Q: What does ML-r2SCAN give for Nb2SnTe6 [C2/c, No. 15] (at 300 K)?
A: The κL at 100 nm grain size is 1.2 W/(m K).

Q: What does ML-r²SCAN+rVV10 give for PbCs2Te4 [Pnma, No. 62] (at 300 K)?
A: The κL at 100 nm grain size is 0.34 W/(m K).

Task: estimate the ML-r²SCAN+rVV10 result for BeSnSbAs [I212121] (at 300 K).
Answer: κL at 100 nm grain size 7 W/(m K)

Task: estimate the ML-r2SCAN result for Sr7Cd2Te2WO18 [R3, No. 146] (at 300 K).
Answer: κL at 100 nm grain size 1.3 W/(m K)